# Properties predicted by machine learning for possibly hypothetical materials (not calculations)

[an ML model of the study of a defect (r2SCAN, against HSE06's band edges)] ordered AlAs0.5P0.5 [P-4m2, tetragonal], Ne at an interstitial site (Ne_i) (remark: further charges may be stable): defect formation enthalpy at mid-gap E_F under the growth conditions most favourable to the defect = 1.90 eV
[ML-r2SCAN+rVV10 with HSE06 band edges] As2SSe2 [R3m, rhombohedral], S interstitial (S_i), in the growth that favours it most (remark: further charges may be stable): ΔH_f (E_F = E_VBM + E_g/2) = 1.39 eV
[ML-r2SCAN with HSE06 band edges] GaAl2As3 [Cc, monoclinic], Ge-on-As substitution (GeAs), in the growth that favours it most (remark: further charges may be stable): ΔH_f (E_F = E_VBM + E_g/2) = 0.49 eV
[an ML model of the study of a defect (r2SCAN, against HSE06's band edges)] Lu2Si2O7 [P4_32_12, tetragonal], F at an interstitial site (F_i) (remark: further charges may be stable): defect formation enthalpy at mid-gap E_F under the growth conditions most favourable to the defect = 1.04 eV
[ML-r2SCAN with HSE06 band edges] Ca6HfO8 [Fm-3m, cubic], Al at an interstitial site (Al_i), in the growth that favours it most (remark: further charges may be stable): ΔH_f (E_F = E_VBM + E_g/2) = -1.54 eV
[ML-r2SCAN+rVV10 with HSE06 band edges] AgCuCdGeSe4 [I-4, tetragonal], Ag-on-Cd antisite (AgCd), in the growth that favours it most (remark: further charges may be stable): ΔH_f (E_F = E_VBM + E_g/2) = 0.30 eV
[ML-r2SCAN with HSE06 band edges] Mg2HgS3 [Fdd2, orthorhombic], Zn-on-Mg substitution (ZnMg), in the growth that favours it most (remark: further charges may be stable): ΔH_f (E_F = E_VBM + E_g/2) = 0.00 eV
[ML-r2SCAN with HSE06 band edges] Sr2HfTiO6 [P4mm], O vacancy, in the growth that favours it most (remark: further charges may be stable): ΔH_f (E_F = E_VBM + E_g/2) = -2.48 eV
[ML-r2SCAN with HSE06 band edges] RbSbBrF3 [P-1, triclinic], Si-on-Sb substitution (SiSb), in the growth that favours it most (remark: further charges may be stable): ΔH_f (E_F = E_VBM + E_g/2) = 2.34 eV
[ML-r2SCAN with HSE06 band edges] Sr5W3O14 [P2_1/c, monoclinic], W interstitial (W_i), in the growth that favours it most (remark: further charges may be stable): ΔH_f (E_F = E_VBM + E_g/2) = -1.26 eV
[ML-r2SCAN with HSE06 band edges] TiSnO4 [I4_1md, tetragonal], Nb-on-Ti substitution (NbTi), in the growth that favours it most (remark: further charges may be stable): ΔH_f (E_F = E_VBM + E_g/2) = -0.49 eV
[an ML model of the study of a defect (r2SCAN, against HSE06's band edges)] RbC3O3 [C2/m], Pd on C's site (remark: further charges may be stable): defect formation enthalpy at mid-gap E_F under the growth conditions most favourable to the defect = 1.79 eV
[an ML model of the study of a defect (r2SCAN, against HSE06's band edges, with one trapped carrier's self-interaction removed)] Ti3SnO8 [P2, monoclinic], H at an interstitial site (H_i) (remark: further charges may be stable): defect formation enthalpy at mid-gap E_F under the growth conditions most favourable to the defect = -0.56 eV
[ML-r2SCAN with HSE06 band edges] TiO2 [Pbca, orthorhombic], Ta-on-Ti substitution (TaTi), in the growth that favours it most (remark: further charges may be stable): ΔH_f (E_F = E_VBM + E_g/2) = -1.38 eV
[an ML model of the study of a defect (r2SCAN, against HSE06's band edges)] ordered Ga0.5Al1.5O3 [R3, rhombohedral], Au at an interstitial site (Au_i) (remark: further charges may be stable): defect formation enthalpy at mid-gap E_F under the growth conditions most favourable to the defect = 8.67 eV
[ML-r2SCAN with HSE06 band edges] Sr2MgWO6 [I4/m], interstitial Au, in the growth that favours it most (remark: further charges may be stable): ΔH_f (E_F = E_VBM + E_g/2) = 5.25 eV
[ML-r2SCAN with HSE06 band edges] Mg2As2O7 [R3m, rhombohedral], Li-on-Mg substitution (LiMg), in the growth that favours it most (remark: further charges may be stable): ΔH_f (E_F = E_VBM + E_g/2) = 0.87 eV
[ML-r2SCAN with HSE06 band edges] GeIrSe [P21], Sb on Se's site, in the growth that favours it most (remark: further charges may be stable): ΔH_f (E_F = E_VBM + E_g/2) = 0.74 eV
[an ML model of the study of a defect (r2SCAN, against HSE06's band edges)] Hf2(CN2)N2 [P-3m1, trigonal], Ti-on-Hf substitution (TiHf) (remark: further charges may be stable): defect formation enthalpy at mid-gap E_F under the growth conditions most favourable to the defect = 0.64 eV
[ML-r2SCAN+rVV10 with HSE06 band edges] HfS3 [Cmcm, orthorhombic], Cl-on-S substitution (ClS), in the growth that favours it most (remark: further charges may be stable): ΔH_f (E_F = E_VBM + E_g/2) = 0.81 eV
[ML-r2SCAN with HSE06 band edges] Al2P2O7 [C2/c, monoclinic], O vacancy (VO), in the growth that favours it most (remark: further charges may be stable): ΔH_f (E_F = E_VBM + E_g/2) = 1.37 eV
[an ML model of the study of a defect (r2SCAN, against HSE06's band edges)] CdInSbTe [R3m, rhombohedral], H at an interstitial site (H_i) (remark: further charges may be stable): defect formation enthalpy at mid-gap E_F under the growth conditions most favourable to the defect = 1.46 eV
[ML-r2SCAN+rVV10 with HSE06 band edges] MgGeN2 [I-42d, tetragonal], H at an interstitial site (H_i), in the growth that favours it most (remark: further charges may be stable): ΔH_f (E_F = E_VBM + E_g/2) = 1.35 eV
[ML-r2SCAN+rVV10 with HSE06 band edges] Cs2Ni3S4 [P6_3/mmc, hexagonal], F-on-S substitution (FS), in the growth that favours it most (remark: further charges may be stable): ΔH_f (E_F = E_VBM + E_g/2) = 1.85 eV
[ML-r2SCAN with HSE06 band edges] Ca2ThSi8O20 [I422], interstitial H, in the growth that favours it most (remark: further charges may be stable): ΔH_f (E_F = E_VBM + E_g/2) = 1.22 eV
[ML-r2SCAN with HSE06 band edges] RbCdAs [P2_13, cubic], Cd interstitial (Cd_i), in the growth that favours it most (remark: further charges may be stable): ΔH_f (E_F = E_VBM + E_g/2) = 1.24 eV
[ML-r2SCAN+rVV10 with HSE06 band edges] In2SbP [P-4m2], Sn on In's site, in the growth that favours it most (remark: further charges may be stable): ΔH_f (E_F = E_VBM + E_g/2) = 0.04 eV
[ML-r2SCAN+rVV10 with HSE06 band edges] K5Rb2Eu4Cd3Bi7 [P21212], Bi vacancy, in the growth that favours it most (remark: further charges may be stable): ΔH_f (E_F = E_VBM + E_g/2) = 1.20 eV
[ML-r2SCAN with HSE06 band edges] Ca2Mg2GeSn [P4mm, tetragonal], Ca-on-Mg antisite (CaMg), in the growth that favours it most (remark: further charges may be stable): ΔH_f (E_F = E_VBM + E_g/2) = 0.52 eV
[ML-r2SCAN with HSE06 band edges] Ba2LaNbO6 [P2_1/c, monoclinic], La-on-Nb antisite (LaNb), in the growth that favours it most (remark: further charges may be stable): ΔH_f (E_F = E_VBM + E_g/2) = 0.63 eV
[an ML model of the study of a defect (r2SCAN, against HSE06's band edges)] Ag2CdSiTeO3 [Cm, monoclinic], N-on-Si substitution (NSi) (remark: further charges may be stable): defect formation enthalpy at mid-gap E_F under the growth conditions most favourable to the defect = 5.31 eV
[ML-r2SCAN with HSE06 band edges] LaEr7Ag8Hg16S32 [I-42m, tetragonal], Hg-on-Ag antisite (HgAg), in the growth that favours it most (remark: further charges may be stable): ΔH_f (E_F = E_VBM + E_g/2) = -0.29 eV